According to ML-DFT (r2SCAN), a (10-12) slab of O2Sc2Se (space group P-3m1) has a surface energy γ of 0.80 J m⁻².

According to ML-DFT (r2SCAN), the (10-1) surface of Y2RhGa (space group P21/m) has an energy of fluorine adsorption with the regularized-restored SCAN (r²SCAN) functional of -2.81 eV.